Y2HfSnSe6 (R-3m) | ML-GW (G0W0 from r²SCAN) | estimated band gap: 1.6 eV
Li5AlO4 (P4_2/n) | ML-HSE06 | estimated band gap: 6.5 eV
Cr4TiS8 (Pmc2_1) | ML-HSE06 | estimated band gap: 0.8 eV
Ca7BiPt24O48 (Cmmm) | ML-HSE06 | estimated band gap: 0.0 eV
Ba2Hf3O8 (P6_3mc) | ML-HSE06 | estimated band gap: 5.4 eV
Pd8InSb2 (C2/m) | ML-HSE06 | estimated band gap: 0.0 eV
Sr2Ca2N2O9 (P-1) | ML-GW (G0W0 from r²SCAN) | estimated band gap: 6.3 eV
PaHfN2 (P4/mmm) | ML-HSE06 | estimated band gap: 0.0 eV
BeAgSb12 (Cm) | ML-HSE06 | estimated band gap: 0.0 eV
BaHg2As2 (I4_1/amd) | ML-HSEsol | estimated band gap: 1.3 eV
PrNdTe2 (P4/mmm) | ML-HSE06 (remark: 4f levels left out) | estimated band gap: 0.0 eV
Fr5As5Br12Cl18 (P2) | ML-HSE06 | estimated band gap: 1.9 eV
Ba3Te2O9 (P6_3/mmc) | ML-HSE06 | estimated band gap: 4.5 eV
RbMgAs (P-6m2) | ML-HSE06 | estimated band gap: 1.3 eV
TiC2N4 (R-3) | ML-HSE06 | estimated band gap: 2.6 eV
ZrRu2O5 (P21/c) | ML-HSE06 | estimated band gap: 0.9 eV
BeAlNi4Te2Pd (P21/m) | ML-HSE06 | estimated band gap: 0.0 eV
LiAlCd2TeS6 (P-1) | ML-G0W0 with spin-orbit coupling | estimated band gap: 2.6 eV
Dy6Y9Ni35B10 (Pm) | ML-HSE06 (remark: 4f levels left out) | estimated band gap: 0.0 eV
RbK2IrH6 (Fm-3m) | ML-HSE06 | estimated band gap: 4.5 eV
Bi2GeO5 (Cm) | ML-HSE06+D3 | estimated band gap: 3.4 eV
CsAg3Cu4Al8Te16 (I-4) | ML-HSE06 | estimated band gap: 2.1 eV
Sr3Cr2IO9 (Ama2) | ML-HSE06 | estimated band gap: 1.5 eV
Ca4Ti5Cu6S15 (P2/m) | ML-HSE06 | estimated band gap: 0.7 eV